According to ML-r²SCAN+U, LaMg3Ti8O17 (I4/m) (remark: without LO-TO splitting) has a highest zone-center phonon frequency of 705 cm⁻¹.
At the ML-r²SCAN+rVV10 level, MnCaBi (Pnma) (remark: without LO-TO splitting) shows a highest zone-center phonon frequency of 213 cm⁻¹.
According to ML-r2SCAN, Be2HfSiP4 (I-4) (remark: without LO-TO splitting) has a highest zone-center phonon frequency of 569 cm⁻¹.
At the ML-r2SCAN level, Sr(SCN)2 (C2/c) (remark: without LO-TO splitting) shows a highest zone-center phonon frequency of 2085 cm⁻¹.
According to ML-r2SCAN, CaMn2GeN4 (I-42m) (remark: without LO-TO splitting) has a highest zone-center phonon frequency of 706 cm⁻¹.
According to ML-r²SCAN+rVV10, Rb2LiPS4 (P-1) (remark: without LO-TO splitting) has a highest zone-center phonon frequency of 585 cm⁻¹.
According to ML-HSE06, lutetium sesquitelluride (R-3m) (remark: without LO-TO splitting) has a highest zone-center phonon frequency of 160 cm⁻¹.
At the ML-HSE06 level, MgSnNb2O8 (C2/c) (remark: without LO-TO splitting) shows a highest zone-center phonon frequency of 854 cm⁻¹.
According to ML-r2SCAN, AgAuSF2 (Cmcm) (remark: without LO-TO splitting) has a highest zone-center phonon frequency of 499 cm⁻¹.
According to ML-r2SCAN, Zn3GeO5 (P2_1) (remark: without LO-TO splitting) has a highest zone-center phonon frequency of 778 cm⁻¹.
According to ML-r²SCAN+rVV10, C12H15Br3 (P-1) (remark: without LO-TO splitting) has a highest zone-center phonon frequency of 3125 cm⁻¹.
At the ML-r2SCAN level, YbZn3H4F4 (P4/nmm) (remark: without LO-TO splitting) shows a highest zone-center phonon frequency of 1581 cm⁻¹.
At the ML-r²SCAN+U+rVV10 level, RbVCl3 (P6_3/mmc) (remark: without LO-TO splitting) shows a highest zone-center phonon frequency of 322 cm⁻¹.
According to ML-HSE06, BiAlO3 (Pnma) (remark: without LO-TO splitting) has a highest zone-center phonon frequency of 700 cm⁻¹.
According to ML-r²SCAN+U, SrFeGaV2O8(OH)2 (C2/c) (remark: without LO-TO splitting) has a highest zone-center phonon frequency of 3365 cm⁻¹.
At the ML-r²SCAN+U level, Li4Co3NiP4O18 (P1) (remark: without LO-TO splitting) shows a highest zone-center phonon frequency of 1097 cm⁻¹.